Properties predicted by machine learning for known or invented materials (not simulated directly)

Ni15ScAlC7O32 in Cm by ML-r2SCAN+U → crystallographic density D_x 4.77 g/cm3
Sc2Ta3Ti3Ru8 in P2 by ML-DFT-r2SCAN → crystallographic density D_x 10.7 g/cm3
VMo7(P2O7)8 in P-1 by ML-r2SCAN+U → crystallographic density D_x 3.41 g/cm3
FrNbN2 in I-42d by ML-DFT-r2SCAN → crystallographic density D_x 6.42 g/cm3